Rough figures, taken from calculations and perturbed at random

[approximate HSE06] corundum (Al2O3), silicon-for-aluminum substitution complexed with a carbon-for-oxygen substitution: (+/0) CTL above the VBM = 3.06 eV
[approximate HSE06] monoclinic ZrO2 (P21/c), Cl on O's site next to Ge on Zr's site (remark: Cl_O–Ge_Zr(+5) may not be converged; the host may rearrange around Cl_O–Ge_Zr(+5)): (5+/+) CTL above the VBM = 0.73 eV
[approximate HSE06] monoclinic HfO2 (P21/c), La on Hf's site next to Lu on Hf's site (remark: the host may rearrange around La_Hf–Lu_Hf(+1); the host may rearrange around La_Hf–Lu_Hf(0)): (+/0) CTL above the VBM = 0.42 eV
[approximate HSE06] 4H-SiC (P63mc), germanium-for-silicon substitution complexed with a boron-for-silicon substitution: (0/-) CTL above the VBM = 0.29 eV
[approximate HSE06] alpha-quartz SiO2, sodium interstitial complexed with a zirconium-for-silicon substitution (remark: the host may rearrange around Zr_Si–Na_i(-1)): (+/-) CTL above the VBM = 6.15 eV
[approximate HSE06] HfZrO4 (Pc), Sr on Hf's site next to Ta on Hf's site, an ordered alloy (remark: some electrons of Sr_Hf–Ta_Hf(-5) may be the host's own; Sr_Hf–Ta_Hf(-5) may not be converged; Sr_Hf–Ta_Hf(-6) can rearrange into a lower defect; some electrons of Sr_Hf–Ta_Hf(-6) may be the host's own; Sr_Hf–Ta_Hf(-6) may not be converged): (5-/6-) CTL above the VBM = 6.02 eV
[approximate HSE06] Mg1 O1, titanium-for-magnesium substitution complexed with a gallium-for-magnesium substitution: (2+/+) CTL above the VBM = 4.66 eV
[approximate HSE06] beta-Si3N4, magnesium-for-silicon substitution complexed with a boron-for-silicon substitution (remark: the host may rearrange around B_Si–Mg_Si(+1)): (+/0) CTL above the VBM = 0.57 eV
[approximate HSE06] wurtzite AlN (P63mc), B on Al's site next to Mg on Al's site: (+/0) CTL above the VBM = 0.1 eV
[approximate HSE06] wurtzite GaN (P63mc), Mn on Ga's site next to Zn on Ga's site: (-/2-) CTL above the VBM = 2.42 eV
[approximate HSE06] anatase TiO2 (I41/amd), titanium vacancy complexed with a niobium-for-titanium substitution (remark: the host may rearrange around Nb_Ti–v_Ti(+1)): (+/3-) CTL above the VBM = 1.99 eV
[approximate HSE06] bixbyite In2O3, nitrogen-for-oxygen substitution complexed with a germanium-for-indium substitution: (3+/0) CTL above the VBM = 2.27 eV
[approximate HSE06] antiferrodistortive SrTiO3, strontium vacancy complexed with a niobium-for-titanium substitution (remark: sensitive to the host's soft mode; the perfect host can distort, which the reference lacks; the host may rearrange around Nb_Ti–v_Sr(+2); a lower state of Nb_Ti–v_Sr(+2) may be missing): (2+/-) CTL above the VBM = 0.87 eV
[approximate HSE06] bromellite (BeO), hydrogen interstitial complexed with a fluorine-for-oxygen substitution: (0/2-) CTL above the VBM = 8.79 eV
[approximate HSE06] hexagonal BN, nitrogen-on-boron antisite defect complexed with a nitrogen-on-boron antisite defect (remark: the host may rearrange around N_B–N_B(-1)): (0/-) CTL above the VBM = 4.62 eV
[approximate HSE06] 2H-WSe2, hydrogen interstitial complexed with a tungsten vacancy: (0/-) CTL above the VBM = 0.19 eV